Neural-network predictions for possibly hypothetical materials (not simulated directly).

compound, symmetry, system, functional, remark, result
MgTe(11-20) [P63mc] grown on CaCN2(01-12) [R-3m], -, -, ML-r2SCAN+rVV10 with HSE06 band edges, -, conduction offset (film less substrate) -0.7 eV
InVOF4, Fdd2, at 300 K, ML-r2SCAN+U, -, median speed (heat carriers) 2.5 km/s
Rb3 S4 Sb1, "Pnma, No. 62", -, ML-r2SCAN+rVV10 shifted to the HSE06 gap, -, onset of direct absorption at 1 per μm 3.4 eV
AgBiOS, P4/nmm, -, ML-r²SCAN, -, hole mass (in the ab plane) 0.6 m_e
F3 Ga2 Na3 O8 P2, "Cmcm, No. 63", -, ML-HSE06, -, reflectance below the gap 0.045
Bi1 Cr1, "Pnma, No. 62", -, ML-r²SCAN, -, absorption of a small sphere in water (400 to 700 nm) 12 μm²/μm³
O6 Po1 Sr2 Ti1, "R3m, No. 160", -, "ML-HSE06, of the electrons alone, at long wavelengths", -, refractive index 2.2
Pt(001) on a ZrN(001) (rock salt type) substrate, -, -, ML-r2SCAN+rVV10, -, spacing 2.3 Å
C3 Re7, "P63mc, No. 186", -, ML-r²SCAN, -, spin polarisation of current 2 %
Ni4Ag3Sn2Rh4, P-1, -, ML-r²SCAN, -, reflectance (633 nm) 62 %
Na5FeO4, C2/m, -, ML-r²SCAN, -, vibrational free energy (1000 K) -272 meV/atom
Ag(001) on a LiF(110) (rock salt type) substrate, -, -, ML-r2SCAN+rVV10, this method failed a lab check, work of adhesion (at most twice the metal's surface energy) 0.48 J/m²